Rough figures, taken from calculations and perturbed at random.

Checked the approximate r²SCAN with HSE06 band edges electron barrier for YGe deposited on ZnS (110) (remark: this method failed its lab check) and got 0.7 eV.
We consider Pm-3m NbIr3(100) on Fm-3m LiI(100) (remark: this method failed a lab check: a barrier's change between two metals on one substrate), for which the approximate r²SCAN+rVV10 with HSE06 band edges electron barrier is 2.34 eV.
System: a film of V3Sb (100) (Pm-3n) on Cs2O (0001) (R-3m) (remark: this method failed a lab check: a barrier's change between two metals on one substrate); functional: approximate r²SCAN+rVV10 with HSE06 band edges; electron barrier: about 1.88 eV.
The entry for Pd(111) on BaSO4(001) (baryte structure) records the approximate r²SCAN+rVV10 with HSE06 band edges electron barrier as 4.6 eV.
The approximate r²SCAN with HSE06 band edges value of the electron barrier for ScPd deposited on Ge (110) (remark: this method failed its lab check) is 0.7 eV.
This section concerns IrSi deposited on Si (111), with Al segregated at the interface (remark: this method failed its lab check), whose electron barrier in approximate r²SCAN with HSE06 band edges is 0.75 eV.
Our approximate r²SCAN with HSE06 band edges estimate of the electron barrier for YC2 deposited on β-Ga2O3 (001) (remark: this method failed its lab check) is -0.05 eV.
Method: approximate r²SCAN with HSE06 band edges; property: electron barrier; structure: CrSi deposited on β-Ga2O3 (100) (remark: this method failed its lab check); value: 1.85 eV.
Checked the approximate r²SCAN with HSE06 band edges electron barrier for Ta2Co on c-BN(001) (remark: this method failed its lab check) and got about 3.40 eV.
If approximate r²SCAN with HSE06 band edges is used for VCo2Ga deposited on SiGe (100) (remark: this method failed its lab check), the resulting electron barrier is about 1.2 eV.
